Estimated by a model fitted to DFT

the Cr<sub>3</sub>Si (110)/TbHg (110) interface was studied in ML-r2SCAN+rVV10, where its work of separation equals 3.48 J/m². Within ML-r2SCAN+rVV10, Fm-3m ScS(100) on I-42m Zr3GeO8(001) (remark: this method failed a lab check: work of separation) is found to have a work of separation of 1.84 J/m². the ScSb (100)/YbPd (111) interface was studied in ML-r2SCAN+rVV10, where its work of separation equals 1.96 J/m². Within ML-r2SCAN+rVV10, the BaNb<sub>4</sub>O<sub>6</sub> (100)/ThN (100) interface is found to have a work of separation of 2.28 J/m². Cmcm ScSi(111) on Pnma NiSi(001) was studied in ML-r2SCAN+rVV10, where its work of separation equals 2.83 J/m². Within ML-r2SCAN+rVV10, the Ag (111)–PbF<sub>2</sub> (111) (fluorite type) interface (remark: this method failed a lab check: a work of adhesion's change between two substrates) is found to have a work of separation of 0.57 J/m². the Cu<sub>3</sub>Al (021)/ZrPtGe (001) interface was studied in ML-r2SCAN+rVV10, where its work of separation equals 3.16 J/m². Within ML-r2SCAN+rVV10, the FeAl<sub>6</sub> (111)/PtCoO<sub>2</sub> (0001) interface is found to have a work of separation of 6.13 J/m². the Cr<sub>3</sub>Si (100)/CoSn (0001) interface was studied in ML-r2SCAN+rVV10, where its work of separation equals 4.56 J/m². the Pt (100)/MgAu (111) interface was studied in ML-r2SCAN+rVV10, where its work of separation equals 3.61 J/m². Within ML-r2SCAN+rVV10, Ce(111) on WB(112) (α-MoB structure) (remark: this method has passed no lab check, and failed one on pairs that react) is found to have a work of separation of 3.49 J/m². the CoAl (100)/B<sub>13</sub>C<sub>2</sub> (0001) interface was studied in ML-r2SCAN+rVV10, where its work of separation equals 5.15 J/m². Within ML-r2SCAN+rVV10, Fddd InOF(101) on P4/nmm PrOCl(001) is found to have a work of separation of 0.64 J/m². Cmcm NiB(010) on P21/c XeF3(11-1) was studied in ML-r2SCAN+rVV10 (remark: this method failed a lab check: work of separation), where its work of separation equals 2.8 J/m². the SrZrN<sub>2</sub> (10-14)/Al<sub>2</sub>TiO<sub>5</sub> (010) interface was studied in ML-r2SCAN+rVV10, where its work of separation equals 1.13 J/m². Within ML-r2SCAN+rVV10, the Zn (0001)–TiO<sub>2</sub> (001) (brookite structure) interface (remark: this method failed a lab check: a work of adhesion's change between two substrates) is found to have a work of separation of 0.68 J/m². the Ta<sub>5</sub>B<sub>6</sub> (010)/hexagonal MoS<sub>2</sub> (0001) interface was studied in ML-r2SCAN+rVV10 (remark: this method failed a lab check: work of separation), where its work of separation equals 0.46 J/m². the Zr<sub>5</sub>Si<sub>3</sub> (10-10)/PdSe<sub>2</sub> (001) interface was studied in ML-r2SCAN+rVV10 (remark: this method failed a lab check: work of separation), where its work of separation equals 2.71 J/m². Within ML-r2SCAN+rVV10, the Mo<sub>3</sub>Te<sub>4</sub> (10-11)/KAlF<sub>4</sub> (001) interface (remark: this method failed a lab check: work of separation) is found to have a work of separation of 0.19 J/m². Within ML-r2SCAN+rVV10, the Bi (0001)/NaF (100) interface (remark: this method failed a lab check: work of separation) is found to have a work of separation of 0.21 J/m². Within ML-r2SCAN+rVV10, the NiS (11-20)/LaCuO<sub>3</sub> (01-12) interface is found to have a work of separation of 1.54 J/m². the Ti<sub>2</sub>O (01-11)/Mo<sub>2</sub>C (010) interface was studied in ML-r2SCAN+rVV10, where its work of separation equals 4.12 J/m². Within ML-r2SCAN+rVV10, the NbB<sub>2</sub> (0001)/tetragonal PbTiO<sub>3</sub> (100) interface (remark: this method failed a lab check: work of separation) is found to have a work of separation of 2.9 J/m². Within ML-r2SCAN+rVV10, Pnma IrGe(001) on Pm-3m SrTiO3(100) (remark: this method failed a lab check: work of separation) is found to have a work of separation of 1.21 J/m².